Rough figures, taken from calculations and perturbed at random.

Checked the approximate DFT-HSE06 metastable transition level below conduction band (+4/+3) for nitrogen incorporated on the oxygen sublattice in m-hafnium oxide and got 4.55 eV.
The approximate DFT-r2SCAN number for the segregation energy (from the interior of InP) of the Ge-for-Al or Ge-for-In substitution at the heterointerface of In$_{0.5}$Al$_{0.5}$As on (001)-oriented InP (1.43 x 10^14 cm^-2) is -0.03 eV.
Method: approximate HSE06 + SOC; property: electron barrier from the first layer into the second; structure: the InSb$_{0.3125}$P$_{0.6875}$/GaSb heterojunction grown on GaSb(001); value: about 0.7 eV.
Entry for the complex formed by silicon incorporated on the aluminum sublattice and a vacant nitrogen site in 2H-aluminum nitride: approximate DFT-HSE06 binding energy (positive if they attract) (between neutral defects) = about 2.2 eV.
For reference, the approximate DFT-HSE06 binding energy (positive if they attract) (Fermi level at mid-gap) for the complex formed by magnesium incorporated on the indium sublattice and nitrogen incorporated on the oxygen sublattice in bixbyite indium oxide is about 2.00 eV.
The approximate DFT-r2SCAN data give the transition level above valence band (-1/-2) for the complex formed by substitutional gallium and substitutional gallium in c-silicon as about 0.5 eV.
In the approximate DFT-HSE06 description of the complex formed by nitrogen incorporated on the oxygen sublattice and a vacant oxygen site in rutile germanium dioxide, the binding energy (positive if they attract) (between neutral defects) is 0.43 eV.
Modelling Tl in place of Ge or Si at the interface of Si0.75Ge0.25 on Si(110) (0.6×10¹⁴ per cm²) (remark: the alloy is an ordered stand-in) with approximate DFT-r2SCAN, one finds that the segregation energy (from the interior of Si0.75Ge0.25) is 0.00 eV.
Approximate r2SCAN+rVV10 with HSE06 band edges predicts the hole barrier for YB$_{12}$(110)/Te(10-10) (remark: this method failed a lab check: a barrier's change between two metals on one substrate) to be 0.0 eV.
With approximate DFT-HSE06, the metastable transition level above valence band (0/-1) for a vacancy of La next to a vacancy of O in hexagonal La2O3 (P-3m1) (remark: the host may rearrange around v_La–v_O(0)) is about 0.5 eV.
For LaFeO$_3$(100)/BiFeO$_3$(11-20), the valence offset (film less substrate) at the approximate r2SCAN+rVV10 with HSE06 band edges level of theory is 0.18 eV.
Our approximate r2SCAN+rVV10 with HSE06 band edges estimate of the hole barrier from the lower sheet into the upper for the ScOBr/SnSe$_2$ vdW heterojunction (remark: this method failed a lab check: barrier for holes) is 1.63 eV.
The approximate DFT-r2SCAN prediction for the upper bound on the migration barrier (in all three dimensions) of K migration by the interstitial mechanism in SnO (P4/nmm, tetragonal, charge +1) is 1.2 eV.
[approximate r2SCAN+rVV10] The work of separation for F-43m ZrCoBi(100) on P42/m PdS(001) is about 2.61 J/m².
The top of the highest hop in which the guest moves for migration of the Be$_\text{B}$–Va$_\text{B}$ pair in zinc-blende boron nitride (net charge -4) (remark: The guest and the vacancy have formal charges of one sign, so they may repel, and be kept together only by the definition), according to approximate DFT-r2SCAN, is about 2.8 eV.
